These notes report only estimates from a machine-learned model of what the named methods would give, not calculations or measurements. Some random noise has been added.

According to surrogate r2SCAN+rVV10, the interfacial work of separation for the interface between Bi(0001) and W-ended WC(0001) (tungsten carbide structure) containing N impurities at 1.2e15 cm⁻² (remark: this method has passed no lab check, and failed one on pairs that react) equals 0.6 J/m².
For Au(111) on B-ended aluminium diboride-type TiB2(0001) with 1.3e15 atoms/cm² of F trapped beneath the film (remark: this method has passed no lab check, and failed one on pairs that react), the relaxed separation work (lower of the values for leaving the impurity on the film or on the substrate) expected from surrogate r2SCAN+rVV10 is 0.6 J/m².
The surrogate r2SCAN data give the interfacial work of separation (both surfaces relaxed, impurity retained by the one that binds it more strongly) for the Zn(0001)/SiO2(100) (rutile structure) junction incorporating F at 0.40 monolayer coverage (remark: not checked against measurements) as 0.7 J/m².
Here the relaxed work of separation (impurity left on the energetically preferred surface) for the Pt(001)/wolframite-type InTaO4(010) stack with 13.1 atoms/nm² of Cl between the layers (remark: not checked against measurements) is given by surrogate r2SCAN as 0.09 J/m2.
The surrogate r2SCAN data give the relaxed separation work (lower of the values for leaving the impurity on the film or on the substrate) for Rh(001) on LaPO4(010) (monazite structure) with P at 7.0 atoms per nm² where the two meet (remark: not checked against measurements) as 0.1 J/m2.
